Estimates for ideal, clean interfaces

Q: What does ML-estimated r2SCAN+rVV10 give for anti-ThCr2Si2-type Gd₂BiO₂(103) on top of rhombohedral LaCuO₂(011̄2) (remark: this method failed a lab check: work of separation)?
A: The work of separation W_sep is 1.02 J m⁻².

Task: estimate the ML-estimated r2SCAN+rVV10 result for trigonal SrMg₂Bi₂(0001) on top of triclinic In₄Sn₃O₁₂(001).
Answer: work of separation W_sep 1.92 J m⁻²

Task: estimate the ML-estimated r2SCAN+rVV10 result for tetragonal SrS₂(001) on top of orthorhombic BaCeO₃(001).
Answer: work of separation W_sep 1.03 J m⁻²

Q: What does ML-estimated r2SCAN+rVV10 give for rhombohedral NiS(112̄0) on top of half-Heusler YPtSb(110) (remark: this method failed a lab check: work of separation)?
A: The work of separation W_sep is 1.54 J m⁻².

Task: estimate the ML-estimated r2SCAN+rVV10 result for fcc Cu(111) on top of rhombohedral NiTiO₃(0001) (remark: this method failed a lab check: work of separation).
Answer: work of separation W_sep 1.34 J m⁻²

Q: What does ML-estimated r2SCAN+rVV10 give for P4/nmm BiOI(001) on I41/a BaMoO4(001)?
A: The work of separation W_sep is 0.32 J m⁻².

Q: What does ML-estimated r2SCAN+rVV10 give for bcc Ta(110) on top of monoclinic TiO(201̄)?
A: The work of separation W_sep is 3.09 J m⁻².

Task: estimate the ML-estimated r2SCAN+rVV10 result for cubic TiRu(110) on top of B2 ErMg(111).
Answer: work of separation W_sep 3.09 J m⁻²

Q: What does ML-estimated r2SCAN+rVV10 give for cubic HfW₂(111) on top of olivine-type BeAl₂O₄(100) (remark: this method failed a lab check: work of separation)?
A: The work of separation W_sep is 3.02 J m⁻².

Task: estimate the ML-estimated r2SCAN+rVV10 result for a Be(0001) coating on Mg-terminated MgB₂(0001) (remark: this method has passed no lab check, and failed one on pairs that react).
Answer: work of separation W_sep 2.41 J m⁻²

Q: What does ML-estimated r2SCAN+rVV10 give for I4/mcm Ni2B(211) on Cmcm YSi(001)?
A: The work of separation W_sep is 3.05 J m⁻².

Q: What does ML-estimated r2SCAN+rVV10 give for Fm-3m Au(111) on I4/mmm Tb2O2Te(101) (remark: this method failed a lab check: work of separation)?
A: The work of separation W_sep is 1.11 J m⁻².

Q: What does ML-estimated r2SCAN+rVV10 give for tetragonal Sn(100) on top of TaN(112̄0) (P6̄m2)?
A: The work of separation W_sep is 2.5 J m⁻².

Task: estimate the ML-estimated r2SCAN+rVV10 result for rock-salt PaAs(100) on top of orthorhombic BaPd(010).
Answer: work of separation W_sep 0.81 J m⁻²

Task: estimate the ML-estimated r2SCAN+rVV10 result for a NiAl(110) coating on PdSi(011) (remark: this method has passed no lab check, and failed one on pairs that react).
Answer: work of separation W_sep 2.49 J m⁻²

Task: estimate the ML-estimated r2SCAN+rVV10 result for a Co(0001) coating on YB-terminated YB₂(112̄1) (remark: this method has passed no lab check, and failed one on pairs that react).
Answer: work of separation W_sep 3.87 J m⁻²

Q: What does ML-estimated r2SCAN+rVV10 give for Cmcm YSi(010) on P6222 NbGe2(0001)?
A: The work of separation W_sep is 2.52 J m⁻².

Q: What does ML-estimated r2SCAN+rVV10 give for tetragonal TiAl₃(112) on top of orthorhombic BaSiN₂(010) (remark: this method failed a lab check: work of separation)?
A: The work of separation W_sep is 0.51 J m⁻².

Q: What does ML-estimated r2SCAN+rVV10 give for marcasite-type CuSe₂(010) on top of cubic Si(111) (remark: this method failed a lab check: work of separation)?
A: The work of separation W_sep is 1.76 J m⁻².

Task: estimate the ML-estimated r2SCAN+rVV10 result for cubic Ir₃Ge₇(110) on top of tetragonal PbTiO₃(100) (remark: this method failed a lab check: work of separation).
Answer: work of separation W_sep 1.15 J m⁻²

Q: What does ML-estimated r2SCAN+rVV10 give for hexagonal Ru(101̄1) on top of δ-Ni₂Si(100)?
A: The work of separation W_sep is 4.54 J m⁻².

Q: What does ML-estimated r2SCAN+rVV10 give for tetragonal Co₂B(110) on top of cubic Mo₃Si(100)?
A: The work of separation W_sep is 5.1 J m⁻².

Q: What does ML-estimated r2SCAN+rVV10 give for orthorhombic YAlO₃(001) on top of tetragonal TlAlF₄(001)?
A: The work of separation W_sep is 0.42 J m⁻².

Task: estimate the ML-estimated r2SCAN+rVV10 result for a Na(110) coating on HfSi(210) (remark: this method has passed no lab check, and failed one on pairs that react).
Answer: work of separation W_sep 1.08 J m⁻²